Estimates from a network trained on simulations for materials that may not exist.

Formula  Space group  Functional  Remark  Highest Γ-point phonon frequency [cm^-1]
monoclinic Yb2BiPO7  C2/m, no. 12  ML-DFT-r2SCAN  without LO-TO splitting  977
rhombohedral EuHf(BO3)2  R-3, no. 148  ML-DFT-r2SCAN  without LO-TO splitting  1285
Ni3MoO6  R3  ML-r2SCANh  without LO-TO splitting  789
monoclinic PtSn7W8O32  C2, no. 5  ML-DFT-r2SCAN  without LO-TO splitting  943
triclinic CuAg3GeSeS3  P-1, no. 2  ML-r2SCAN+rVV10  without LO-TO splitting  375
trigonal Cd2Ti3O8  P31c, no. 159  ML-r2SCANh  without LO-TO splitting  764
trigonal InGaSe3  P3m1, no. 156  ML-r2SCAN+rVV10  without LO-TO splitting  279
Zn7Ni8SnO16  R-3m  ML-r2SCAN+U  without LO-TO splitting  567
monoclinic TiS2  C2/m, no. 12  ML-r2SCAN+rVV10  without LO-TO splitting  406
Ba3Ru2B9  R-3c  ML-DFT-r2SCAN  without LO-TO splitting  972
monoclinic HfAs2O7  C2/c, no. 15  ML-DFT-r2SCAN  without LO-TO splitting  1018
monoclinic Y2CaTe4  C2/m, no. 12  ML-r2SCAN+rVV10  without LO-TO splitting  208